Predictions of a model fitted to DFT (not calculations).

ML-DFT-r2SCAN gives a-In–P–Te–Se (14 at.% In, 3 at.% P, 51 at.% Te and 32 at.% Se) (remark: a learned potential made the glass) a static relative permittivity of 27.